ML-HSE06 + spin-orbit coupling gives In0.0625Al0.8125Ga0.125N/In0.25Al0.75N on AlN(0001) (remark: this method failed a lab check) a valence-band edge of In<sub>0.0625</sub>Al<sub>0.8125</sub>Ga<sub>0.125</sub>N above that of In<sub>0.25</sub>Al<sub>0.75</sub>N of -0.5 eV.
ML-r²SCAN gives crystalline HfNbN2 on amorphous ZrO2 (remark: a learned potential made the glass; this method failed a lab check) a metal gate effective work function of 3.8 eV.
ML-HSE06 predicts that an O vacancy (VO) in Ag<sub>3</sub>GaSiO<sub>5</sub> (C2/c, No. 15) (remark: further charges may be stable) has an E(1+/0) - E<sub>VBM</sub> of 0.9 eV.
ML-r²SCAN predicts that Cs3SbNb2O6F6 (Pc) has a static ε<sub>r</sub> of 24.
ML-r²SCAN gives SrNbO<sub>2</sub>P (Pmc2<sub>1</sub>, No. 26) a formation enthalpy of -2.4 eV atom⁻¹.
ML-HSE06 + spin-orbit coupling gives the interface of Al<sub>0.75</sub>Ga<sub>0.25</sub>As<sub>0.8125</sub>P<sub>0.1875</sub> with InAs grown on In<sub>0.75</sub>Al<sub>0.25</sub>P(110) (remark: this method failed a lab check) a conduction-band edge of InAs above that of Al<sub>0.75</sub>Ga<sub>0.25</sub>As<sub>0.8125</sub>P<sub>0.1875</sub> of -0.8 eV.
ML-r2SCAN with HSE06 band edges predicts that the MgRh/Si(100) interface, with La segregated at the interface (remark: this method failed a lab check) has an electron Schottky barrier of 0.4 eV.
ML-r²SCAN predicts that RuZnSn<sub>4</sub> (P2<sub>1</sub>2<sub>1</sub>2<sub>1</sub>, No. 19) has a mean linear CTE at 300 K of 13 ×10⁻⁶ K⁻¹.